ML estimates for known or invented materials

With ML-r2SCAN+rVV10, we obtain for the Ni₃Sn₄(001)/HfRu(110) interface a shortest distance across of 2.5 Å. With ML-r2SCAN and HSE06, we obtain for Rb4CuSi2O7 [P-1] an ionic permittivity of 3.8. Calculations on BaLa₂Ag₂ [Cmc2₁, orthorhombic] with ML-r²SCAN yield a Poisson ratio of 0.36. Calculations on N8NiAu2 [C2/m] with ML-r²SCAN yield a universal anisotropy index of 9. Calculations on KGeTe₂ [R3̄m, rhombohedral] with ML-r²SCAN yield a permittivity at 633 nm (ε1) of 10. Calculations on SbO(PO₄) [C2/c, monoclinic] with ML-r2SCAN shifted to the HSE06 gap yield a predicted onset above band gap of 0.61 eV. Calculations on Ca2Cu2Ga [Immm] with ML-r²SCAN yield an interband ε2 (0.5 eV) of 55. With ML-r²SCAN, we obtain for YBiSb₂O₈ [Pnc2, orthorhombic] (300 K) a tunnelling percent of conductivity of 11. With ML-r2SCAN+SOC, we obtain for Ca₃V₂O₈ [Cmce, orthorhombic] a valence spin splitting coefficient α of 0.000 eV Å. With ML-r²SCAN, we obtain for ThSe [P4/nmm, tetragonal] a states at Fermi level of 0.6 per eV per atom. Calculations on Tl₃Sc₂CeS₆ [C2/m, monoclinic] with ML-r2SCAN+rVV10 shifted to the HSE06 gap yield a birefringence at 589 nm of 0.07. Calculations on the MoN(112̄0)/AlN(112̄0) interface, lattice match 2 with ML-r2SCAN+rVV10 yield an interface dipole of 0.3 eV.